Estimates, from a fitted model

Figure 3. Structure of hexagonal Co₆MgTe₄ (P6̄m2), whose ML-estimated lattice constant is 6.8 Å.
Figure 3. Structure of cubic AlGe₂Ta (Fm3̄m), whose ML-estimated lattice constant is 5.40 Å.
Figure 3. Structure of rhombohedral KTbTe₂ (R3̄m), whose ML-estimated lattice constant is 4.42 Å.